Properties predicted by machine learning (not simulated directly).

According to ML-r2SCAN meta-GGA, a neutral oxygen vacancy (V_{O}) in monoclinic GaO4Pa (P2/c) (under oxygen-rich conditions) has a defect formation energy of 5.12 eV.

According to ML-r2SCAN+rVV10, a neutral Se vacancy in Sb3Se4 (C2/m) (Se-rich) has a defect formation energy of 0.91 eV.

According to ML-r2SCAN meta-GGA, a neutral Al vacancy in Be3Al11MoRh4 (P-1) (Al-rich) has a defect formation energy of 1.63 eV.

At the ML-r2SCAN meta-GGA level, a neutral oxygen vacancy (V_{O}) in rhombohedral HgO14Ru4Tl3 (R-3m) (under oxygen-rich conditions) shows a defect formation energy of 0.58 eV.

According to ML-r2SCAN meta-GGA, a neutral zinc vacancy (V_{Zn}) in rhombohedral HgS2Zn (R3m) (under zinc-rich conditions) has a defect formation energy of 3.44 eV.

According to ML-r2SCAN meta-GGA, a neutral nitrogen vacancy (V_{N}) in tetragonal NSn3Th (P4/nmm) (under nitrogen-rich conditions) has a defect formation energy of 2.48 eV.

At the ML-r2SCAN meta-GGA level, a neutral silver vacancy (V_{Ag}) in trigonal AgKO4Se (P31c) (under silver-rich conditions) shows a defect formation energy of 1.03 eV.

At the ML-r2SCAN+rVV10 level, a neutral selenium vacancy (V_{Se}) in monoclinic Sc5Se2Te5 (C2/m) (under selenium-rich conditions) shows a defect formation energy of 4.32 eV.

According to ML-DFT (PBEsol), a neutral magnesium vacancy (V_{Mg}) in orthorhombic GaMg3Rh (Cmcm) (under magnesium-rich conditions) has a defect formation energy of 1.19 eV.

According to ML-r2SCAN meta-GGA, a neutral gallium vacancy (V_{Ga}) in tetragonal Al4CuGa3Sr2 (P-4m2) (under gallium-rich conditions) has a defect formation energy of 1.36 eV.

At the ML-r2SCAN meta-GGA level, a neutral palladium vacancy (V_{Pd}) in cubic PdTi (Pm-3m) (under palladium-rich conditions) shows a defect formation energy of 2.02 eV.

At the ML-r2SCAN meta-GGA level, a neutral Be vacancy in ZnBe2N2 (Cmc21) (Be-rich) shows a defect formation energy of 4.65 eV.

According to ML-r2SCAN meta-GGA, a neutral Sc vacancy in Sc3As2 (Pnma) (Sc-rich) has a defect formation energy of 1.66 eV.

At the ML-r2SCAN meta-GGA level, a neutral rhodium vacancy (V_{Rh}) in monoclinic Cu3Rh2Sr2 (C2/m) (under rhodium-rich conditions) shows a defect formation energy of 0.73 eV.

According to ML-r2SCAN+rVV10, a neutral sulfur vacancy (V_{S}) in triclinic LiMo6S8Y (P-1) (under sulfur-rich conditions) has a defect formation energy of 3.70 eV.

At the ML-r2SCAN meta-GGA level, a neutral oxygen vacancy (Vac_{O}) in monoclinic In2KO24Si8V4 (C2/m) (under oxygen-rich conditions) shows a defect formation energy of 4.93 eV.

According to ML-r2SCAN meta-GGA, a neutral scandium vacancy (V_{Sc}) in monoclinic ClMoO4Sc (C2/m) (under scandium-rich conditions) has a defect formation energy of 13.80 eV.

At the ML-r2SCAN meta-GGA level, a neutral oxygen vacancy (V_{O}) in orthorhombic NbO8Sc2Ta (Pbcn) (under oxygen-rich conditions) shows a defect formation energy of 6.28 eV.

At the ML-r2SCAN meta-GGA level, a neutral Mg vacancy in Y21Hf12Mg14C7N13 (P-3m1) (Mg-rich) shows a defect formation energy of 1.06 eV.

According to ML-r2SCAN meta-GGA, a neutral sulfur vacancy (V_{S}) in orthorhombic AgBiOS2 (Cmc2_1) (under sulfur-rich conditions) has a defect formation energy of 0.58 eV.

At the ML-r2SCAN meta-GGA level, a neutral nickel vacancy (V_{Ni}) in cubic InNi4Zr (F-43m) (under nickel-rich conditions) shows a defect formation energy of 1.35 eV.

At the ML-r2SCAN meta-GGA level, a neutral indium vacancy (V_{In}) in orthorhombic InPRu2 (Pmmn) (under indium-rich conditions) shows a defect formation energy of 2.10 eV.

According to ML-r2SCAN meta-GGA, a neutral Mo vacancy in Sr2LaSiMoW2Au2 (R-3m) (Mo-rich) has a defect formation energy of 1.82 eV.

At the ML-r2SCAN meta-GGA level, a neutral potassium vacancy (V_{K}) in triclinic CaK2O10Si4 (P-1) (under potassium-rich conditions) shows a defect formation energy of 5.61 eV.

At the ML-r2SCAN meta-GGA level, a neutral La vacancy in La2PdGe3 (Imm2) (La-rich) shows a defect formation energy of 4.22 eV.

According to ML-r2SCAN meta-GGA, a neutral O vacancy in C23H14O (Ama2) (O-rich) has a defect formation energy of 3.85 eV.

According to ML-r2SCAN+rVV10, a neutral C vacancy in Li4CP2O7·2H2O (P-4) (C-rich) has a defect formation energy of 0.31 eV.

According to ML-r2SCAN meta-GGA, a neutral oxygen vacancy (V_{O}) in rhombohedral Ba8O27Sb10 (R3) (under oxygen-rich conditions) has a defect formation energy of 2.15 eV.

According to ML-r2SCAN+U, a neutral oxygen vacancy (V_{O}) in monoclinic FeGdGe2O7 (C2/m) (under oxygen-rich conditions) has a defect formation energy of 3.52 eV.

At the ML-r2SCAN meta-GGA level, a neutral phosphorus vacancy (Vac_{P}) in orthorhombic BP2V4 (Cmcm) (under phosphorus-rich conditions) shows a defect formation energy of 3.30 eV.

According to ML-r2SCAN meta-GGA, a neutral Pd vacancy in Pd2O (Cmcm) (Pd-rich) has a defect formation energy of 0.73 eV.

According to ML-r2SCAN meta-GGA, a neutral copper vacancy (Vac_{Cu}) in orthorhombic CuK2Se4V (Fddd) (under copper-rich conditions) has a defect formation energy of 1.44 eV.